Estimated by a model fitted to DFT

Crystal	Symmetry	Case	Theory	Remark	Result
monoclinic HfO2	P21/c	Si occupying one Hf site directly beside the Li-on-Hf substitution	ML-HSE06	shallow levels aren't counted	+1/0 thermodynamic level (from VBM) 0.75 eV
beta-Ga2O3	C2/m	interstitial Na atom adjacent to Ti substituting for Ga	estimated HSE06	shallow levels aren't counted	transition level below conduction band (+2/+1) 1.05 eV
α-Al2O3	-	Re on Al's site next to interstitial Cu	surrogate HSE06	-	complex binding energy for total charge +4 -1.27 eV
cubic InP	F-43m	Fe substituting for In with a single Cl atom replacing P as its nearest neighbour	estimated HSE06	-	binding energy at E_F = the conduction band's bottom 0.73 eV
cubic BN	-	Co interstitial in charge state 0	surrogate HSE06	-	migration barrier 0.68 eV
wurtzite GaN	-	Ge_Ga-Mn_i pair	estimated HSE06	shallow levels aren't counted	thermodynamic +3/+2 level above the valence band 1.03 eV
m-ZrO2	-	complex of Ca on the Zr site and substitutional Hf on the Zr sublattice	ML-predicted HSE06	-	binding energy when E_F lies at the host's own trapped hole's level 0.02 eV
orthorhombic Si2N2O	-	single O vacancy paired with the Mo_Si substitutional defect at nearest-neighbour distance	ML-HSE06	-	energy gain upon Mo_Si(0) + v_O(0) → Mo_Si–v_O(0) 1.38 eV